interface of SrSn0.25Ti0.75O3 with NaNbO3, coherently strained to (001)-oriented PrScO3 | an ML model of a dielectric-dependent hybrid+SOC (remark: this method failed a lab check) | CBO (NaNbO3 − SrSn0.25Ti0.75O3): -0.48 eV
BaTi0.75Ge0.25O3/PbZr0.25Ti0.75O3 on PbSn0.5Ti0.5O3(001) | an ML model of a dielectric-dependent hybrid+SOC (remark: this method failed a lab check) | CBO (PbZr0.25Ti0.75O3 − BaTi0.75Ge0.25O3): 0.03 eV
interface of KNb0.5Sb0.5O3 with SrHfO3, coherently strained to (001)-oriented Sr0.5Pb0.5Zr0.75Sn0.25O3 | an ML model of a dielectric-dependent hybrid+SOC (remark: this method failed a lab check) | CBO (SrHfO3 − KNb0.5Sb0.5O3): 2.19 eV
BiScO3/Ba0.5Pb0.5Zr0.5Sn0.5O3 on SrSnO3(001) | an ML model of a dielectric-dependent hybrid+SOC (remark: this method failed a lab check) | CBO (Ba0.5Pb0.5Zr0.5Sn0.5O3 − BiScO3): 0.50 eV